Estimates, from a fitted model

# ML-estimated high-frequency dielectric constant; ML-estimated formation enthalpy [eV/atom]; ML-estimated Young modulus [GPa]
lanthanum scandium sulfide (LaScS3) (space group #11) = 7.1 -2.36 90
BaAg2SiS4 = 5.5 -1.06 49
aluminum molybdenum oxide (Al2MoO6) (space group #150) = 4.79 -2.74 320
Y3Lu2I6Cl9 = 3.45 -2.17 23
terbium europium oxide (TbEuO3) = 4.22 -3.68 180
rubidium cobalt bromide (RbCoBr3) = 3.27 -1.28 19
CaCu0.6Ni2.4Ti4O12 (space group Im-3) = 5.8 -2.69 260
calcium iron phosphide (CaFe4P12) = 19.3 -0.53 270
Sm(InS2)3 = 7.7 -1.15 74
potassium manganese sulfide (K2Mn3S4) = 4.52 -1.24 39
potassium rubidium nitride (K0.08Rb0.92N3) = 2.66 -0.01 25
Tl2TeO4 = 4.52 -1.06 36
Cd3SbBr9 = 4.32 -0.91 21
manganese mercury fluoride (Mn0.03Hg0.97F2) = 2.94 -1.65 44
Ta2CuNi2Ag2F18 = 2.31 -2.55 51
RbZr2P3O12 = 2.82 -3.05 110
nickel beryllium fluoride (Ni0.2Be0.8F2) = 1.83 -3.28 100
P8RuW = 17.1 -0.40 280
zinc indium gallium sulfide (ZnIn1.8Ga0.2S4) = 6.0 -0.83 66
Co(BF4)F = 1.87 -2.69 43
zinc cadmium sulfide (Zn0.03Cd0.97S) = 5.2 -0.79 49
palladium bromide (PdBr) = 7.5 -0.36 31
nickel zirconium oxide (Ni2ZrO4) (space group #62) = 4.51 -2.31 210
Ag3O9Y5 = 4.35 -2.87 110
NdDySb12Br6O18 = 4.86 -1.68 50
CsNbGeO5 = 3.66 -2.44 110
Rb2CaP2O7 = 2.47 -2.84 64
ZrMnS4 (space group Pca21) = 8.3 -1.27 66
barium zinc chromium sulfide (BaZnCr2S8) = 6.2 -0.94 47
LaMnAsS = 9.2 -1.53 72
Sr4ZrN4 = 5.4 -1.12 90
samarium zinc phosphide (SmZn3P3) = 12.3 -0.75 110